| Formula | Space group | Case | Functional | Remark | Result |
|---|---|---|---|---|---|
| Si₁₂H₂₀CoBi₆O₈S₂ | C2/m, #12 | - | ML-HSE06 hybrid DFT | - | predicted Eg 1.63 eV |
| Y₂MnTcIr₂Ru₃ | Pmm2, #25 | - | ML-r2SCAN meta-GGA | - | predicted Eg 0.00 eV |
| bismuth rhodium oxide (BiRhO₃) | P-1, #2 | (112) surface, from the bulk band edges | ML-HSE06 hybrid DFT | - | IP 5.67 eV |
| interface of GaSb with InₓAl₁₋ₓAs (x = 0.0625) (substrate: GaSb(110)) | - | - | ML-HSE06+SOC | this method failed a lab check | conduction band offset Ec(In₀.₀₆₂₅Al₀.₉₃₇₅As) − Ec(GaSb) -0.21 eV |
| Ca₄LaBiTa₂O₁₂ | P2₁, #4 | - | ML-r2SCAN meta-GGA | - | effective mass of electrons 1.77 m_0 |
| amorphous SnO2-Ga2O3-In2O3 (molar ratio 75:16.2:8.8) | - | - | ML-r2SCAN meta-GGA | a learned potential made the glass | dielectric constant κ (static) 14.2 |
| intermetallic CaNi₄Ag | Cmmm, #65 | - | ML-r2SCAN meta-GGA | - | G-modulus 57 GPa |
| orthorhombic Sr₃GeO(010)/hexagonal MoTe₂(0001) interface, fit 2 | - | - | ML-r²SCAN+rVV10 with HSE06 band edges | - | valence band offset Ev(Sr₃GeO) − Ev(MoTe₂) 1.07 eV |
| scandium cobalt carbide (ScCo₃C₃) | R3m, #160 | - | ML-HSE06 hybrid DFT | - | predicted Eg 0.00 eV |
| zinc ruthenium fluoride (ZnRuF₇) | C222₁, #20 | - | ML-HSE06 hybrid DFT | - | predicted Eg 3.41 eV |
| interface of In₀.₄₃₇₅Ga₀.₅₆₂₅As₀.₉₃₇₅Sb₀.₀₆₂₅ with AlAs₁₋ₓSbₓ (x = 0.9375) (substrate: InAs(001)) | - | - | ML-HSE06+SOC | this method failed a lab check | conduction band offset Ec(AlAs₀.₀₆₂₅Sb₀.₉₃₇₅) − Ec(In₀.₄₃₇₅Ga₀.₅₆₂₅As₀.₉₃₇₅Sb₀.₀₆₂₅) 1.28 eV |
| Sc8IrRh2 | C2/m | - | ML-r2SCAN meta-GGA | - | E_form -0.62 eV/atom |
| lithium lutetium chloride (Li₃LuCl₆) | C2, #5 | - | ML-r²SCAN and HSE06 | - | εs 9.3 |
| intermetallic CsMgPtSn | F-43m, #216 | - | ML-r2SCAN meta-GGA | - | predicted Eg 0.00 eV |
| La2NiCu | P21/m | - | ML-r2SCAN meta-GGA | - | E_form -0.19 eV/atom |
| copper barium aluminum sulfide (CuBa₂AlS₄) | I-4, #82 | antisite Al on the Cu sublattice (AlCu) | ML-HSE06 hybrid DFT | further charges may be stable | (+/0) CTL above the VBM 2.04 eV |